Q: What does an ML model of the study of adsorption in HSE06 (starting from r²SCAN's structures) give for the (010) face of As$_{3}$Cs$_{2}$GaIr$_{2}$Pt$_{2}$ (C2)?
A: The adsorption energy E$_{ads}$ of CH$_{3}$ calculated with the HSE06 hybrid functional is 1.0 eV.

Q: What does an ML model of the study of adsorption in HSE06+D4 (starting from r²SCAN's structures) give for the (111) surface of MnNiP2 (Pmc21)?
A: The nitrogen adsorption energy E$_{ads}$ at the HSE06-D4 level is 0.2 eV.

Q: What does ML-RPBE give for the (010) surface of Sr2TiO4 (Pbam)?
A: The *CO adsorption energy ΔE from RPBE is -0.5 eV.

Q: What does ML-RPBE give for the (0001) surface of BiIr2Te3 (P-3m1)?
A: The RPBE adsorption energy of H is 0.1 eV.

Task: estimate the ML-RPBE result for the (101) face of Ru$_{5}$Sn$_{7}$ (I4mm).
Answer: *OH adsorption energy ΔE from RPBE -0.2 eV

Task: estimate the ML-RPBE result for the (11-1) surface of LiCuFeO4 (C2/c).
Answer: *CH$_{3}$ adsorption energy ΔE from RPBE -0.2 eV

Task: estimate the ML-RPBE result for the (211) face of CaGe$_{2}$Pd$_{4}$ (P4$_{2}$/mnm).
Answer: *CO adsorption energy ΔE from RPBE -1.1 eV

Task: estimate the ML-BEEF-vdW, on RPBE's structures result for the (131) face of AsAuBa$_{2}$ (Cmcm).
Answer: HCOO adsorption energy (BEEF-vdW) -2.6 eV

Q: What does an ML model of the study of adsorption in HSE06+D4 (starting from r²SCAN's structures) give for the (20$\bar{1}$) face of CuNiPd$_{2}$ (P2$_{1}$)?
A: The energy of adsorption of CO from the D4-corrected HSE06 hybrid functional is -1.9 eV.

Task: estimate the ML model of the study of adsorption in HSE06+D4 (starting from r²SCAN's structures) result for the (201) face of Mg$_{3}$Si$_{2}$ (P4/mbm).
Answer: hydrogen adsorption energy E$_{ads}$ at the HSE06-D4 level -0.5 eV

Q: What does ML-BEEF-vdW, on RPBE's structures give for the (001) face of Mo$_{2}$Pd$_{3}$ (I4/mmm)?
A: The E$_{ads}$(H) from BEEF-vdW is -0.1 eV.

Q: What does ML-RPBE give for the (201) surface of La3Al3Ge2 (Cmcm)?
A: The RPBE adsorption energy of N is -1.5 eV.